Machine-learning estimates:

When the β-In<sub>0.25</sub>Al<sub>0.75</sub>GaO<sub>3</sub>–β-Ga<sub>0.5</sub>Al<sub>1.5</sub>O<sub>3</sub> heterointerface grown on β-Al<sub>0.75</sub>Ga<sub>1.25</sub>O<sub>3</sub>(−201) is calculated with an ML model of a dielectric-dependent hybrid+SOC (remark: this method failed a lab check), the conduction-band offset (second layer minus the first layer) is 0.75 eV. When β-AlIn0.5Ga0.5O3/β-In0.5Ga1.5O3 on β-Al0.75Ga1.25O3(001) is calculated with an ML model of a dielectric-dependent hybrid+SOC (remark: this method failed a lab check), the conduction-band offset (second layer minus the first layer) is -0.45 eV.